These notes report only estimates from a machine-learned model of what the named methods would give, not calculations or measurements. Some random noise has been added.

Q: What is the estimated HSE06 interstitial-to-cluster binding energy for an extra Mo atom between lattice sites added to a monovacancy with four Zn substituted in its first shell in germanium (remark: all defects neutral)? A: 2.03 eV.
Modelling SiGe (F-43m) containing substitutional Al on the Ge site and La substituting for Ge as nearest neighbours with estimated HSE06, one finds that the pairing energy (isolated neutral defects minus neutral pair, positive if bound) is about 0.7 eV.
For SiGe containing substitutional Hf on the Ge site and Cr at an interstitial site as nearest neighbours, estimated HSE06 gives the pair binding energy (energy of the isolated neutral defects minus that of the neutral pair) as 1.0 eV.
Modelling a pair of adjacent defects in SiGe (F-43m) comprising the Cd_Si substitutional defect and Fe occupying one Ge site with estimated HSE06, one finds that the binding energy (separated minus paired, all defects neutral) is 0.2 eV.
Method: estimated HSE06; property: neutral complex binding energy; structure: a complex of Au at a site normally held by Si and Ni occupying one Si site at nearest-neighbour separation in SiGe; value: 0.26 eV.
When the complex formed when an interstitial Ag atom joins a single BiV defect in Ge (remark: all defects neutral) is treated with estimated HSE06, the interstitial trapping energy is about 2.6 eV.
The pair stabilization energy (energy saved by combining two neutral defects into a neutral complex) that estimated HSE06 assigns to Cd on the Si sublattice in the first coordination shell of a single Zr interstitial in Si (Fd-3m) is 2.0 eV.
Note that the estimated HSE06 neutral-state binding energy for C at an interstitial site and Zn at an interstitial site side by side in SiGe, ordered as zinc blende (the real alloy is random) is about 1.9 eV.
For reference, the estimated HSE06 pair binding strength (energy by which the neutral pair lies below its separate neutral constituents) for Ba substituting for Si directly beside a single Co atom replacing Ge in SiGe is 1.6 eV.
For reference, the estimated HSE06 binding energy (drop in energy from two distant neutral defects to one neutral pair) for a vacancy left by a missing Si atom adjacent to W substituting for Ge in SiGe, ordered as zinc blende (the real alloy is random) is 2.0 eV.
Estimated HSE06 | Co occupying one Si site adjacent to Sb on a host lattice site in Si | complex binding energy (sum of the two neutral formation energies minus that of the neutral pair) | 1.77 eV
If estimated HSE06 is used for one Mn atom in place of a host Si atom paired with substitutional Ba on the Si site at nearest-neighbour distance in SiGe (F-43m), the resulting association energy (energy released on pairing, with all species neutral) is 1.17 eV.
Modelling the Pd_i defect immediately neighbouring interstitial Hf in silicon with estimated HSE06, one finds that the pairing energy (isolated neutral defects minus neutral pair, positive if bound) is 1.2 eV.
For the nearest-neighbour pair of the Ta_Si substitutional defect and the B_i defect in silicon, estimated HSE06 gives the pair binding energy (neutral charge states, negative if unbound) as about 2.0 eV.
